Predictions of a model fitted to DFT for known or invented materials:

MgO(100) covered by BaSiO3(001)
functional: ML-r2SCAN+rVV10
remark: this method failed a lab check
work per unit area to separate the interface into two free surfaces: 0.62 J/m^2

NbRu(101) covered by TmTl(110)
functional: ML-r2SCAN+rVV10
remark: this method failed a lab check
work per unit area to separate the interface into two free surfaces: 3.07 J/m^2

WSi2(001) covered by HoMg(100), fit 2
functional: ML-r2SCAN+rVV10
remark: this method failed a lab check
work per unit area to separate the interface into two free surfaces: 3.80 J/m^2

CuAlS2(110) covered by BaS3(101)
functional: ML-r2SCAN+rVV10
remark: this method failed a lab check
work per unit area to separate the interface into two free surfaces: 0.65 J/m^2

MgAl2C2(0001) covered by Er(10-11)
functional: ML-r2SCAN+rVV10
remark: this method failed a lab check
work per unit area to separate the interface into two free surfaces: 1.96 J/m^2

Pd16S7(110) covered by CoPt(001)
functional: ML-r2SCAN+rVV10
remark: this method failed a lab check
work per unit area to separate the interface into two free surfaces: 3.55 J/m^2

Te(10-10) covered by Rb2TeCl6(100)
functional: ML-r2SCAN+rVV10
remark: this method failed a lab check
work per unit area to separate the interface into two free surfaces: 0.19 J/m^2

CuSe2(010) covered by YRh2(100)
functional: ML-r2SCAN+rVV10
remark: this method failed a lab check
work per unit area to separate the interface into two free surfaces: 3.40 J/m^2

WS2(0001) covered by Sc4C3(100)
functional: ML-r2SCAN+rVV10
remark: this method failed a lab check
work per unit area to separate the interface into two free surfaces: 0.96 J/m^2

Fm-3m BaTe(100) on P4/nmm CaHBr(001)
functional: ML-r2SCAN+rVV10
remark: this method failed a lab check
work per unit area to separate the interface into two free surfaces: 0.26 J/m^2

B6As(10-11) covered by SrIn2O4(001), fit 2
functional: ML-r2SCAN+rVV10
remark: this method failed a lab check
work per unit area to separate the interface into two free surfaces: 2.37 J/m^2

Au(111) covered by Co2MnGa(100)
functional: ML-r2SCAN+rVV10
remark: this method failed a lab check
work per unit area to separate the interface into two free surfaces: 3.28 J/m^2

KrF2(112) covered by KBr(100)
functional: ML-r2SCAN+rVV10
remark: this method failed a lab check
work per unit area to separate the interface into two free surfaces: 0.27 J/m^2

Pbca HfO2(010) on R-3c Cr2O3(01-12)
functional: ML-r2SCAN+rVV10
remark: this method failed a lab check
work per unit area to separate the interface into two free surfaces: 3.56 J/m^2

tetragonal PbTiO3(100) covered by TiRu(111)
functional: ML-r2SCAN+rVV10
remark: this method failed a lab check
work per unit area to separate the interface into two free surfaces: 2.84 J/m^2

WS2(0001) covered by Bi4Se3(0001)
functional: ML-r2SCAN+rVV10
remark: this method failed a lab check
work per unit area to separate the interface into two free surfaces: 0.28 J/m^2

Rb2Te(110) covered by AlGaAs2(100) [zincblende (110)]
functional: ML-r2SCAN+rVV10
remark: this method failed a lab check
work per unit area to separate the interface into two free surfaces: 0.52 J/m^2

cubic CdS(110) covered by HfB2(0001)
functional: ML-r2SCAN+rVV10
remark: this method failed a lab check
work per unit area to separate the interface into two free surfaces: 2.81 J/m^2

MoN(10-10) covered by SrHBr(001)
functional: ML-r2SCAN+rVV10
remark: this method failed a lab check
work per unit area to separate the interface into two free surfaces: 0.57 J/m^2

P6/mmm LaCu2(10-10) on R-3c Al2O3(0001)
functional: ML-r2SCAN+rVV10
remark: this method failed a lab check
work per unit area to separate the interface into two free surfaces: 1.95 J/m^2

HfSe3(001) covered by MgCu2(110), fit 2
functional: ML-r2SCAN+rVV10
remark: this method failed a lab check
work per unit area to separate the interface into two free surfaces: 1.38 J/m^2

BiGaO3(001) covered by AlTi4N3(0001)
functional: ML-r2SCAN+rVV10
remark: this method failed a lab check
work per unit area to separate the interface into two free surfaces: 3.21 J/m^2

Ge(111) covered by WB2(0001)
functional: ML-r2SCAN+rVV10
remark: this method failed a lab check
work per unit area to separate the interface into two free surfaces: 3.40 J/m^2

Im-3m Nb(110) on Pm-3n Mo3Ga(100)
functional: ML-r2SCAN+rVV10
remark: this method failed a lab check
work per unit area to separate the interface into two free surfaces: 4.67 J/m^2

B(01-12) covered by In(001)
functional: ML-r2SCAN+rVV10
remark: this method failed a lab check
work per unit area to separate the interface into two free surfaces: 2.08 J/m^2

NdGaO3(110) covered by KMgF3(110)
functional: ML-r2SCAN+rVV10
remark: this method failed a lab check
work per unit area to separate the interface into two free surfaces: 1.92 J/m^2

F-43m GaP(110) on P-4m2 InGaP2(100) [zincblende (110)]
functional: ML-r2SCAN+rVV10
remark: this method failed a lab check
work per unit area to separate the interface into two free surfaces: 1.90 J/m^2

InSb(100) covered by ScF3(100)
functional: ML-r2SCAN+rVV10
remark: this method failed a lab check
work per unit area to separate the interface into two free surfaces: 0.44 J/m^2

InGaO3(0001) covered by La3TaO7(100)
functional: ML-r2SCAN+rVV10
remark: this method failed a lab check
work per unit area to separate the interface into two free surfaces: 0.94 J/m^2

ZnSnAs2(100) covered by InN(11-20), fit 2
functional: ML-r2SCAN+rVV10
remark: this method failed a lab check
work per unit area to separate the interface into two free surfaces: 1.39 J/m^2

Im-3m Li(110) on Pmc21 InGaN2(110) [wurtzite (10-10)]
functional: ML-r2SCAN+rVV10
remark: this method failed a lab check
work per unit area to separate the interface into two free surfaces: 2.23 J/m^2

AlSb(111)B covered by V2AlC(0001), fit 3
functional: ML-r2SCAN+rVV10
remark: this method failed a lab check
work per unit area to separate the interface into two free surfaces: 3.27 J/m^2